Estimates for ideal, clean interfaces

According to ML-predicted r2SCAN+rVV10, an orthorhombic palladium monosilicide (011)/cubic PdCu<sub>3</sub> (100) stack has a work of separation of 3.03 J/m².
According to ML-predicted r2SCAN+rVV10, Pnma BaBr2(001) on P42/mnm SnO2(101) has a work of separation of 0.76 J/m².
At the ML-predicted r2SCAN+rVV10 level, a tetragonal tantalum arsenide (103)/monoclinic hafnium oxide (10-1) stack (remark: this method failed a lab check: work of separation) shows a work of separation of 1 J/m².
According to ML-predicted r2SCAN+rVV10, Cmcm Zr3AlN(001) on Pnma CaZrO3(100) (remark: this method failed a lab check: work of separation) has a work of separation of 2.01 J/m².